Estimated by a model fitted to DFT

We ran ML-predicted r²SCAN+rVV10 on tetragonal TiAl3(001)/B1 HoN(100) (remark: this method failed a lab check: work of separation) and found that its separation work is 2.02 J/m2.
We ran ML-predicted r²SCAN+rVV10 on trigonal ZrTe2(0001)/hexagonal Ti3Se4(10-10) and found that its separation work is 0.88 J/m2.
When P2/c YTaO4(010) on Fdd2 Sr3P4(010) is calculated with ML-predicted r²SCAN+rVV10, the separation work is 0.92 J/m2.
We ran ML-predicted r²SCAN+rVV10 on face-centered cubic Al(100)/cubic LaMg(111) and found that its separation work is 2.01 J/m2.
We ran ML-predicted r²SCAN+rVV10 on Fm-3m Cu(110) on Pm-3m TiIr3(110) and found that its separation work is 3.96 J/m2.
We ran ML-predicted r²SCAN+rVV10 on AlB2-type YbSi2(10-11)/L12 Ni3Si(110) and found that its separation work is 3.56 J/m2.
When rhombohedral LiPb(11-20)/hexagonal PtSn(10-10) is calculated with ML-predicted r²SCAN+rVV10, the separation work is 1.27 J/m2.
When tetragonal CdSnP2(100)/rhombohedral BaTiO3(11-20) is calculated with ML-predicted r²SCAN+rVV10, the separation work is 0.66 J/m2.